These calculated values have been blurred a little, so none is exact.

The binding energy Eb (N_{O}^{3+} + Vac_{Al}^{1+} → (N_{O}–Vac_{Al})^{4+}, > 0 is attractive) obtained with approximate PBE0 for N_{O}–Vac_{Al} in θ-Al2O3 (remark: N_O–v_Al(+4) may not be converged; N_O–v_Al can rearrange into a lower defect; the host may rearrange around v_Al(+1)) is about 6.19 eV.
The approximate hybrid DFT (HSE06) value of the binding energy Eb (Fermi level at the conduction band minimum, > 0 is attractive) for N_{O}–Na_{Mg} in MgO is about -0.7 eV.
The value we adopt for the approximate hybrid DFT (HSE06) binding energy Eb (Fermi level at the valence band maximum, > 0 is attractive) of Be on C's site next to Si on C's site in C (Fd-3m) is 2.97 eV.
If approximate DFT (r2SCAN) is used for Ta on Sn's site next to a vacancy of O in rutile SnO2 (P42/mnm), the resulting binding energy Eb (Ta_{Sn}^{1+} + Vac_{O}^{2+} → (Ta_{Sn}–Vac_{O})^{3+}, > 0 is attractive) is about -1.14 eV.
The short answer is that the approximate hybrid DFT (HSE06) binding energy Eb (Sc_{Ga}^{0} + Ga_{i}^{3+} → (Sc_{Ga}–Ga_{i})^{3+}, > 0 is attractive) for Sc_{Ga}–Ga_{i} in GaN (remark: Sc_Ga–Ga_i(+3) has rearranged away from the named sites) is 1.06 eV.
For the binding energy Eb (Fermi level at the conduction band minimum, > 0 is attractive) of B_{Si}–O_{C} in 4H-SiC (P63mc), approximate hybrid DFT (HSE06) yields about 0.8 eV.
For reference, the approximate hybrid DFT (HSE06) binding energy Eb (C_{O}^{2+} + H_{i}^{1+} → (C_{O}–H_{i})^{3+}, > 0 is attractive) for C_{O}–H_{i} in monoclinic HfO2 is 1.27 eV.
For reference, the approximate PBE0 binding energy Eb (Si_{Hf}^{1+} + Cu_{i}^{2+} → (Si_{Hf}–Cu_{i})^{3+}, > 0 is attractive) for Si_{Hf}–Cu_{i} in m-HfO2 is 1.38 eV.
Within the approximate hybrid DFT (HSE06) approximation, the binding energy Eb (C_{Si}^{2-} + Mg_{Si}^{2-} → (C_{Si}–Mg_{Si})^{4-}, > 0 is attractive) for C on Si's site next to Mg on Si's site in β-Si3N4 (P63/m) (remark: some electrons of C_Si–Mg_Si(-4) may be the host's own; C_Si–Mg_Si(-4) may not be converged) takes the value -0.73 eV.
